Q: What does ML-r2SCAN with hybrid band edges give for GeZnO3 in contact with GaN (remark: a learned potential made the glass; this method failed a lab check)?
A: The CBO (GeZnO3 relative to GaN) is 0.49 eV.

Q: What does ML-r2SCAN with HSE06 band edges give for a vacant Se site in cubic SbIrSe [P2_13, No. 198] (at the defect's most favorable μ limit) (remark: further charges may be stable)?
A: The defect formation energy at mid-gap is 2.76 eV.

Q: What does ML-r2SCAN+rVV10 with HSE06 band edges give for orthorhombic Cs2Se3(010) with a cubic RbF(100) overlayer?
A: The VBO (RbF relative to Cs2Se3) is -3.74 eV.

Q: What does ML-r2SCAN meta-GGA give for a-Ga-Si (44 at.% Si, balance Ga) (remark: a learned potential made the glass)?
A: The formation energy relative to the pure elements is 0.18 eV/atom.

Q: What does ML-r2SCAN meta-GGA give for a (101)-oriented surface of tetragonal Ru2Ga [P4_2/mnm, No. 136]?
A: The vacuum work function is 4.77 eV.

Q: What does ML-r2SCAN meta-GGA give for tetragonal RuOsSc2Si [I4mm, No. 107]?
A: The formation energy from the elements is -0.70 eV/atom.

Q: What does ML-r2SCAN meta-GGA give for a-Zr-Si-Al-O (cation ratio Zr:Si:Al = 73:19:8) (remark: a learned potential made the glass)?
A: The static dielectric constant is 17.7.

Q: What does ML-r2SCAN meta-GGA give for monoclinic In14Cu7Ag7C3S30 [P2_1, No. 4]?
A: The effective mass of a hole (m*h) is 3.4 mₑ.

Q: What does ML-r2SCAN meta-GGA give for orthorhombic MgPt2P [Pnma, No. 62]?
A: The plasma frequency is 3.04 eV.

Q: What does ML-r2SCAN+U give for monoclinic NaCeNiGe2O7 [Pc, No. 7] (absolute temperature 300 K)?
A: The lattice thermal conductivity κ_pure of isotopically pure material is 2.19 W/(m K).

Task: estimate the ML-r2SCAN meta-GGA result for crystalline NbLuC2 on amorphous HfO2 (remark: a learned potential made the glass).
Answer: work of separation with slabs frozen at the interface geometry 2.16 J m⁻²

Q: What does ML-r2SCAN+rVV10 with HSE06 band edges give for trigonal Cs2PtC2(10-10) with a wolframite-type ZnWO4(010) overlayer?
A: The VBO (ZnWO4 relative to Cs2PtC2) is -4.13 eV.

Task: estimate the ML-DD-RSH-CAM result for a vacant Ag site in monoclinic Sc3In11Ag2Te3Se19 [C2, No. 5] (remark: further charges may be stable).
Answer: (0/−) level relative to the valence band maximum 0.25 eV

Q: What does ML-HSE06 hybrid DFT give for Zn on Cu's site in Cu2HfTe3 [C2/m] (remark: further charges may be stable)?
A: The (+/0) level relative to the valence band maximum is 0.45 eV.

Q: What does ML-r2SCAN+rVV10 give for triclinic Ba11Nb6S28 [P1, No. 1] (absolute temperature 300 K)?
A: The lattice thermal conductivity κ_pure of isotopically pure material is 0.72 W/(m K).

Task: estimate the ML-r2SCAN meta-GGA result for a (110)-oriented surface of orthorhombic ZnFeAlO4 [Imma, No. 74] (from the bulk band edges).
Answer: IP 5.80 eV

Task: estimate the ML-r2SCAN+rVV10 result for trirutile-type MgTa2O6(100) with a cubic BP(100) overlayer (remark: this method failed a lab check).
Answer: separation work 1.72 J m⁻²

Task: estimate the ML-r2SCAN with hybrid band edges result for YN0.14O1.29 in contact with Si (remark: a learned potential made the glass; this method failed a lab check).
Answer: CBO (Y1O1.29N0.14 relative to Si) 1.41 eV

Q: What does ML-r2SCAN with HSE06 band edges give for Zn-site Al in monoclinic ZnV2O6 [C2/m, No. 12] (remark: further charges may be stable)?
A: The (+/0) level relative to the valence band maximum is 2.87 eV.

Q: What does ML-r2SCAN meta-GGA give for monoclinic La7Si4Sn2 [Cm, No. 8]?
A: The modulus of elasticity in shear is 31.3 GPa.

Q: What does ML-r2SCAN+rVV10 give for a neutral vacant Se site in orthorhombic CsYCdSe3 [Cmcm, No. 63] (under selenium-rich conditions)?
A: The defect formation enthalpy ΔHf is 2.78 eV.

Q: What does an ML model of a dielectric-dependent hybrid + SOC give for a β-In0.25Al0.75GaO3/β-Ga1.25Al0.75O3 heterostructure grown on β-Al1.25In0.25Ga0.5O3(001) (remark: this method failed a lab check)?
A: The CBO (β-Al0.75Ga1.25O3 relative to β-Al0.75In0.25GaO3) is 0.24 eV.

Q: What does ML-r2SCAN meta-GGA give for a neutral vacant O site in rhombohedral ordered Mo0.5W0.5O3 [R-3, No. 148] (under oxygen-rich conditions)?
A: The defect formation enthalpy ΔHf is 2.58 eV.

Q: What does ML-r2SCAN meta-GGA give for Sb and Nb on each other's sites in SbNbO4 [P-1] (charge: 0)?
A: The site-exchange energy for two neighboring atoms is 1.93 eV.

Q: What does ML-r2SCAN meta-GGA give for a (110)-oriented surface of cubic SrInTa2O6 [Fm-3m, No. 225]?
A: The surface energy per unit area is 0.97 J m⁻².

Q: What does ML-r2SCAN with HSE06 band edges give for S-site Cl in monoclinic Dy2O2(SO4) [C2/c, No. 15] (at the defect's most favorable μ limit) (remark: further charges may be stable)?
A: The defect formation energy at mid-gap is 3.85 eV.

Q: What does ML-r2SCAN meta-GGA give for rhombohedral BaScGaSi2O8 [R-3, No. 148]?
A: The effective mass of a hole (m*h) is 5.7 mₑ.

Q: What does ML-r2SCAN+rVV10 with HSE06 band edges give for tetragonal CdZnTe2(112) [zincblende (110)] with a tetragonal NaMgAs(001) overlayer?
A: The VBO (NaMgAs relative to CdZnTe2) is 0.79 eV.

Task: estimate the ML-r2SCAN meta-GGA result for rhombohedral NaScTiO4 [R-3m, No. 166] (remark: without LO-TO splitting).
Answer: top zone-centre optical mode 795 cm-1

Q: What does ML-r2SCAN+rVV10 give for P63/mmc Tc(10-10) on P42/mnm TiO2(110) (remark: this method failed a lab check)?
A: The separation work is 1.75 J m⁻².

Task: estimate the ML-HSE06 hybrid DFT result for a (10-1)-oriented surface of triclinic Cd2GeSiAs2P2 [P1, No. 1] (from the bulk band edges).
Answer: IP 5.39 eV

Q: What does ML-r2SCAN+rVV10 give for Mo(110) on Al-terminated Ti2AlC(0001) (remark: this method failed a lab check)?
A: The ideal work of separation (W_sep) is 4.26 J m⁻².